Machine-learning estimates, not calculations

At the ML-predicted r²SCAN+rVV10 level, I-42d SiO2(101) on Fm-3m K2SiF6(111) shows an ideal work of separation of 0.25 J m⁻².

At the ML-predicted r²SCAN+rVV10 level, YbSi2(11-20) [P6/mmm] on top of Be(0001) [P63/mmc] shows an ideal work of separation of 1.72 J m⁻².

According to ML-predicted r²SCAN+rVV10, Mo5Si3(110) [I4/mcm] on top of Lu(0001) [P63/mmc] has an ideal work of separation of 3.66 J m⁻².

According to ML-predicted r²SCAN+rVV10, Si3Ge(110) [P-4m2] [diamond structure (100)] on top of LaCuOSe(102) [P4/nmm] has an ideal work of separation of 0.83 J m⁻².

At the ML-predicted r²SCAN+rVV10 level, C(111) [Fd-3m] on top of ZrO2(001) [P42/nmc] shows an ideal work of separation of 2.82 J m⁻².

According to ML-predicted r²SCAN+rVV10, V(110) [Im-3m] on top of NbIr(100) [P4/mmm] has an ideal work of separation of 5.74 J m⁻².

At the ML-predicted r²SCAN+rVV10 level, YbHg(110) [Pm-3m] on top of Cr(100) [Im-3m] shows an ideal work of separation of 1.92 J m⁻².

According to ML-predicted r²SCAN+rVV10, a film of Ce(001) on HfO2(210) (polar orthorhombic hafnia type) (remark: this method failed a lab check: a work of adhesion's change between two substrates) has an ideal work of separation of 1.82 J m⁻².

According to ML-predicted r²SCAN+rVV10, Ti(0001) [P63/mmc] on top of YAg(110) [Pm-3m] has an ideal work of separation of 2.89 J m⁻².

At the ML-predicted r²SCAN+rVV10 level, a film of CuZn(110) on wurtzite-structured BeO(10−10) (remark: this method failed a lab check: a work of adhesion's change between two substrates) shows an ideal work of separation of 0.66 J m⁻².

According to ML-predicted r²SCAN+rVV10, Ru2Si(001) [Pnma] on top of YSi2(001) [I41/amd] has an ideal work of separation of 4.04 J m⁻².

According to ML-predicted r²SCAN+rVV10, FePd(101) [P4/mmm] on top of Si(100) [Fd-3m] (remark: this method failed a lab check: work of separation) has an ideal work of separation of 3.1 J m⁻².